Estimates only: a machine-learned model predicted what each named method would give, and no value below is a calculation or measurement. Some random noise has been added.

If estimated HSE06 is used for monoclinic HfO2 containing vanadium on the Hf sublattice and a single Re atom replacing Hf as nearest neighbours, the resulting defect binding energy (pair and separate parts all uncharged, positive means bound) is 3.8 eV.
In the estimated HSE06 description of a defect pair in zinc-blende InP with Au at a site normally held by In next to Si substituting for P, the pair dissociation energy (energy needed to split the neutral pair into isolated neutral defects) is about 0.3 eV.
The pairwise binding energy obtained with estimated HSE06 for the Hf_i defect as a nearest neighbour of an interstitial Cu atom in SnO2 (remark: all defects neutral) is -1.1 eV.
Within estimated HSE06, the neutral complex binding energy for Ru occupying one Ce site in the first coordination shell of Sb on the O sublattice in CeO2 (Fm-3m) comes to 4.7 eV.
We report the estimated HSE06 binding energy for the nearest-neighbour pair of an extra Fe atom between lattice sites and one Mn atom in an interstitial position in InGaAs2 (remark: all defects neutral) as 2.2 eV.
At the estimated HSE06 level, the pair binding energy for ZrO2 (P21/c) containing substitutional Ge on the Zr site and a single Bi atom replacing O as nearest neighbours (remark: all defects neutral) is 2.2 eV.
